Surrogate-model predictions for materials that may not exist (not calculations).

ZnO (000-1) contacted by V3Sb by ML-r2SCAN meta-GGA => interface energy -1.17 J/m²
6H-SiC (0001) contacted by Fe3Si by ML-r2SCAN meta-GGA => interface energy 2.92 J/m²